ML-DFT-r2SCAN predicts that the (211) surface of Co4RhZn8 (P4/mmm) has a surface energy of 1.58 J/m2. ML-r2SCAN+U+rVV10 predicts that the (011) surface of RbMnWF7 (Cmcm) has a surface energy of 0.46 J/m2. ML-r2SCAN+rVV10 gives a-Hf-La-Sr-O (cation ratio Hf:La:Sr = 56:28:16) (remark: a learned potential made the glass) a Young's modulus of 102 GPa. ML-r2SCAN+rVV10 predicts that CsK4CuTe2 (R-3m, no. 166) has a mean electron effective mass of 0.48 m_e. ML-DFT-HSE06 gives KPuSe4 (P4/nbm, no. 125) a predicted band gap of 1.46 eV. ML-DFT-r2SCAN predicts that the cesium–nitrogen anti-site defect pair in CsP4N7 (Pnma, no. 62) (charge: 0) has an energy to exchange two nearby atoms of 8.02 eV. ML-r2SCAN0 gives C13H11ClO3 (P-1) a static dielectric constant of 3.77. ML-r2SCAN+rVV10 predicts that a (10-10)-oriented surface of CdSb4Se7 (P-3m1, no. 164) has a surface energy of 0.44 J/m2. an ML model of an optimally tuned hybrid with spin-orbit coupling predicts that AgHgPS4 (Pc) has a predicted band gap of 2.79 eV. ML-DFT-r2SCAN predicts that a Ta2Ni contact to GaN(10-10) has an interface energy of 1.17 J/m². ML-r2SCAN+rVV10 predicts that CsNbMo2Se6 (P-62m, no. 189) has a formation energy of -0.99 eV/atom. ML-DFT-r2SCAN gives a (100)-oriented surface of LiNbO3 (Amm2, no. 38) (from the bulk band edges) an ionization energy of 6.54 eV. ML-HSE06 + SOC gives the interface of AlxGa1−xN (x = 0.125) with InxGa1−xN (x = 0.125) grown on Al0.5Ga0.5N(0001) (remark: this method failed a lab check) an electron barrier from the first layer into the second of -0.52 eV. ML-DFT-HSE06 predicts that Mn3Se4 (C2/m, no. 12) has a predicted band gap of 0.00 eV. ML-DFT-HSE06 predicts that Sr2SiSbIrS5 (Ibam) has a predicted band gap of 1.83 eV. ML-DFT-r2SCAN gives a-Si26Al18O10.1N45.9 (remark: a learned potential made the glass) a static dielectric constant of 9.1. ML-r2SCAN+rVV10 with HSE06 band edges predicts that antisite Te on the Mg sublattice (Te_Mg) in Mg2HgTe3 (Cc, no. 9) (remark: further charges may be stable) has a transition level above valence band (+1/0) of 0.70 eV. ML-r2SCAN+rVV10 predicts that Ra2ZnAs2 (Ibam, no. 72) has a bulk modulus of 39.2 GPa. an ML model of a learned potential predicts that amorphous arsenic-sulfur (31 at.% As and 69 at.% S) has a density of 2.74 g/cm³. ML-r2SCAN+rVV10 predicts that amorphous Ta68Si20Zr12 oxide (remark: a learned potential made the glass) has a density of 6.27 g/cm³. ML-DFT-PBEsol predicts that a (100)-oriented surface of Ba2Sr(BO3)2 (C2/c, no. 15) has an ionization energy of 4.47 eV. ML-DFT-r2SCAN predicts that the (11-22) surface of Ti2CrAl3 (P63/mmc) has a surface energy of 1.84 J/m2. ML-r2SCAN+rVV10 predicts that a-Si0.5B0.198N0.302:H (14 at.% H, 2.011 g/cc) (remark: a learned potential made the glass) has a Young's modulus of 96 GPa. ML-r2SCAN with HSE06 band edges gives a Li-for-Mg substitution (Li_Mg) in ordered Mg0.125Zn0.875Se (F-43m, no. 216) (remark: further charges may be stable) a transition level above valence band (0/-1) of 0.23 eV.